Properties predicted by machine learning for known or invented materials (not calculations)

With ML-r²SCAN+rVV10, we obtain for the TbTe(100)/MgMoN2(0001) interface (remark: this method failed a lab check) a work of separation of 1.3 J/m².

Calculations on the LiPd(10-11)/BeF2(10-10) interface with ML-r²SCAN+rVV10 (remark: this method failed a lab check) yield a work of separation of 1.2 J/m².

Calculations on the B2O3(10-11)/Ge(110) interface with ML-r²SCAN+rVV10 (remark: this method failed a lab check) yield a work of separation of 0.3 J/m².

Calculations on the NiSi(001)/trigonal La2O3(0001) interface with ML-r²SCAN+rVV10 (remark: this method failed a lab check) yield a work of separation of 1.6 J/m².